Surrogate-model predictions for materials that may not exist (not calculations)

the LaSc₀.₂₅Ga₀.₇₅O₃–Na₀.₅K₀.₅SbO₃ heterointerface, (001) orientation, at the in-plane lattice constant of CaSnO₃ was studied in an ML model of a dielectric-dependent hybrid with spin–orbit coupling (remark: this method failed a lab check), where its hole barrier from the first layer into the second equals 0.57 eV. Ca₃FeSi₂O₈ in Pmc2₁, No. 26 was studied in ML-hybrid DFT (HSE06), where its electronic permittivity equals 2.96.